| crystal | symmetry | theory | reflectivity (650 nm) [%] |
|---|---|---|---|
| tetragonal Ga1 Ge4 Rh1 Zr1 | P4/mmm, tetragonal | ML-DFT-r2SCAN | 61.3 |
| monoclinic intermetallic Mn4Mo5 | C2/m, monoclinic | ML-DFT-r2SCAN | 60.1 |
| Zr2Pd5S7 | P-3m1 | ML-DFT-r2SCAN | 36.4 |
| orthorhombic Bi1 C1 Sb1 Y4 | Cmcm, orthorhombic | ML-DFT-r2SCAN | 31.9 |